| Crystal | Symmetry | Functional | Estimated band gap [eV] |
|---|---|---|---|
| Hf₄ZnC₂Bi | P6̄m2 | ML-DFT (r2SCAN) | 0.0 |